Compound  Space group  Method  Result
Ge5In3NiRuSc3  Ibam  ML-r2SCAN  unscreened plasma frequency 2.69 eV
Mg2In10AgSn2Bi6  P-6m2  ML-r2SCAN+rVV10  unscreened plasma frequency 3.83 eV
Fe3Mg15Rh9ZnZr6  P3m1  ML-r2SCAN  unscreened plasma frequency 2.02 eV
CoGeSr  P4/nmm  ML-r2SCAN  unscreened plasma frequency 2.53 eV
AgAu6Ru  P4/mmm  ML-r2SCAN  unscreened plasma frequency 4.32 eV
Ag2S2Y7  Imm2  ML-r2SCAN  unscreened plasma frequency 1.99 eV
SiSrW  Fmmm  ML-r2SCAN  unscreened plasma frequency 2.57 eV
Ca3SnPd3  C2/m  ML-r2SCAN  unscreened plasma frequency 3.29 eV
K3Zn  Pmmn  ML-r2SCAN, from the Fermi surface  average Drude plasma frequency 3.08 eV
Ba2Al3SnPPt3  R3m  ML-r2SCAN  unscreened plasma frequency 4.05 eV
N2IrPdCu2Al2  P-4m2  ML-r2SCAN  unscreened plasma frequency 4.31 eV
LaCo2Cu3Si2  I4/m  ML-r2SCAN  ħω_p (r²SCAN) 2.84 eV
NbO6PoZn2  P21/c  ML-r2SCAN, from the Fermi surface  average Drude plasma frequency 1.64 eV
CrNi4Ru  C2/m  ML-r2SCAN  unscreened plasma frequency 3.42 eV
Pd3Pt2Ru5Sc5Zr5  P4mm  ML-r2SCAN  unscreened plasma frequency 4.06 eV
TiV2CN2  P63/mmc  ML-r2SCAN  unscreened plasma frequency 2.68 eV
CSeZr4  Pnc2  ML-r2SCAN  unscreened plasma frequency 2.04 eV
Lu5Rh3  P63/mcm  ML-r2SCAN  unscreened plasma frequency 2.48 eV
Ag3Sn  P2/c  ML-r2SCAN  unscreened plasma frequency 6.43 eV
Ag2BaPd3  R-3m  ML-r2SCAN  unscreened plasma frequency 3.44 eV
AuCa4N2  Cmcm  ML-r2SCAN  unscreened plasma frequency 2.13 eV
Co9Fe6Pt2Rh3  Cmmm  ML-r2SCAN  unscreened plasma frequency 5.09 eV
Ce4LiAgZn2  P-6m2  ML-r2SCAN+rVV10  unscreened plasma frequency 1.97 eV
InMoPd6  P4/mmm  ML-r2SCAN  unscreened plasma frequency 2.90 eV